Output of a DFT surrogate (not simulated directly).

With ML-r2SCAN, we obtain for CuAlSeS (I2$_{1}$2$_{1}$2$_{1}$, #24) (300 K) an isotopically pure lattice thermal conductivity of 5.0 W m⁻¹ K⁻¹.